Values estimated by a neural network:

1. NaNbO3 (#2): ML-r2SCAN formation energy per atom -2.71 eV per atom
2. MgRuF6 (#148), (02-21) slab, from the bulk band edges: ML-r2SCAN ionisation energy 7.51 eV
3. Si1−xGex (x = 0.65625)/Si1−xGex (x = 0.1875) heterojunction on a (001) Si0.375Ge0.625 substrate: ML-HSE06 with spin–orbit coupling (remark: this method failed a lab check) conduction band offset of Si0.8125Ge0.1875 with respect to Si0.34375Ge0.65625 -0.45 eV
4. 1L MoSe2 with a La0.8In0.2O1.5 overlayer: ML-r2SCAN with hybrid band edges (remark: a learned potential made the glass; this method failed a lab check) conduction-band offset ΔEc (La0.8In0.2O1.5 relative to MoSe2) 2.74 eV